Surrogate-model predictions for real and hypothetical materials (not first-principles results)

1. Ag5La5Zn2 (space group C2/m): ML-r2SCAN reflectance (633 nm) 65 %
2. Heusler AlPt2Sc: ML-r2SCAN reflectance (633 nm) 77 %
3. Ga4RuSi2Sr (space group P4/mmm): ML-r2SCAN reflectance (633 nm) 56 %
4. As2InPd3 (space group Cmcm): ML-r2SCAN reflectance (633 nm) 64 %
5. As4Pt4Sr3 (space group Immm): ML-r2SCAN reflectance (633 nm) 45 %
6. Ga3La9Rh16Y2Zn22 (space group Pm): ML-r2SCAN reflectance (633 nm) 56 %
7. Ga5In5Zn2 (space group C2/m): ML-r2SCAN reflectance (633 nm) 85 %
8. CaCu2Sr (space group Pmma): ML-r2SCAN reflectance (633 nm) 67 %
9. Gd5Lu5V6 (space group Cm): ML-r2SCAN reflectance (633 nm) 53 %
10. La6TeSi5 (space group Imm2): ML-r²SCAN+rVV10 reflectance (633 nm) 46 %
11. C2HfTa2 (space group Immm): ML-r2SCAN reflectance (633 nm) 48 %
12. CaInIrSn (space group Amm2): ML-r2SCAN reflectance (633 nm) 49 %
13. Cu3Co (space group Pm-3m): ML-r2SCAN reflectance (633 nm) 69 %
14. SrWC2 (space group Im-3m): ML-r2SCAN reflectance (633 nm) 44 %
15. Au3Mg6Ni8Ti4Zr (space group Pmmm): ML-r2SCAN reflectance (633 nm) 54 %
16. AlLaRh (space group P4/nmm): ML-r2SCAN reflectance (633 nm) 53 %
17. PScV2 (space group R-3m): ML-r2SCAN reflectance (633 nm) 53 %
18. IrRhSi4Ta2 (space group Amm2): ML-r2SCAN reflectance (633 nm) 51 %
19. Al2IrNbSi8 (space group P4/mmm): ML-r2SCAN reflectance (633 nm) 55 %
20. NiSn2Sr8 (space group Immm): ML-r2SCAN reflectance (633 nm) 48 %
21. CRh3Y (space group P2_12_12): ML-r2SCAN reflectance (633 nm) 53 %
22. MnSbSe2F (space group P4/nmm): ML-r²SCAN+rVV10 reflectance (633 nm) 50 %
23. CoMoTaY (space group F-43m): ML-r2SCAN reflectance (633 nm) 56 %
24. CCu3La6N2O6 (space group P-31m): ML-r2SCAN reflectance (633 nm) 20 %
25. Ag6Ce3Fe2Sr (space group P1): ML-r2SCAN reflectance (633 nm) 57 %
26. LaYAlSn7 (space group Pnma): ML-r2SCAN reflectance (633 nm) 70 %
27. Ag2GaLa2 (space group C2/m): ML-r2SCAN reflectance (633 nm) 59 %
28. TiNb3Al2B2 (space group P3m1): ML-r2SCAN reflectance (633 nm) 46 %
29. PPdTh (space group P6_3/mmc): ML-r2SCAN reflectance (633 nm) 48 %
30. La3NZn (space group Imma): ML-r2SCAN reflectance (633 nm) 57 %
31. Rh3Ti4V (space group I4/mmm): ML-r2SCAN reflectance (633 nm) 63 %
32. Fe5GeSi4 (space group R-3m): ML-r2SCAN reflectance (633 nm) 46 %